# Neural-network predictions for possibly hypothetical materials

ML-DFT (r2SCAN) gives Co5Al3 (Cmmm) an E(lowest non-FM order) − E(FM) of 42 meV per magnetic atom.
ML-r²SCAN+rVV10 predicts that monoclinic Ba1 Cl2 Co2 O6 Sr3 (P21, monoclinic) has a density of 4.92 g/cm^3.
ML-DFT (r2SCAN) gives tetragonal Ba2 Ge5 La3 Ru10 Si5 (I4mm, tetragonal) a wavelength of the dip in reflectivity of 569 nm.
ML-DFT (r2SCAN) gives tetragonal F8 Rb1 Re1 (P4/nmm, tetragonal) a m*_DOS,h of 26.0 mₑ.
ML-DFT (r2SCAN) predicts that MgW3Ni2 (Cmmm) has an rms Fermi velocity ⟨v_F²⟩^(1/2) of 4.09 ×10⁵ m/s.
ML-DFT (r2SCAN) predicts that monoclinic As1 N2 S3 Sc6 (C2/m, monoclinic) has a spectral width of the indefinite-permittivity range of 0.026 eV.
ML-DFT (r2SCAN) predicts that tetragonal Ni1 Se2 Sr1 (P4/nmm, tetragonal) has a magnon bandwidth of 210 meV.
ML-DFT (r2SCAN) predicts that monoclinic Au2 Ge1 P2 (C2/m, monoclinic) has a Young's modulus of elasticity of 63 GPa.